ML-r²SCAN+rVV10 gives Pd2TiO6 (space group Pm-3n) a hole effective mass of 2.89 m_0.
ML-r²SCAN+rVV10 gives the rhombohedral strontium nitride bromide (10-14)/rhombohedral GST124 (0001) interface (remark: this method failed a lab check) a work of interfacial separation of 0.43 J/m2.
ML-HSE gives TlAu31S16 (space group R-3m) an estimated bandgap of 2.48 eV.
ML-r²SCAN+rVV10 gives amorphous Ga2O3–ZnO–ZrO2 (33.3 mol% Ga2O3, 56 mol% ZnO, 10.7 mol% ZrO2) (remark: a learned potential made the glass) a density (d) of 5.32 g cm⁻³.
ML-r²SCAN+rVV10 with HSE06 band edges gives a C-for-Sb substitution (C_Sb) in CuSbSe2 (space group Pnma) (remark: further charges may be stable) an acceptor ionization energy (0/-) of 0.07 eV.
ML-r²SCAN+U gives FrBaFe3F12 (space group C2/c) a hole effective mass of 16.0 m_0.
ML-RPBE predicts that the (110) surface of Ni5Te8 (space group F-43m) has an Ead of H using RPBE of 0.21 eV.
ML-r²SCAN+rVV10 gives a (0 0 1) slab of K2AgNbSe4 (space group Fddd) a VBM depth below vacuum of 4.95 eV.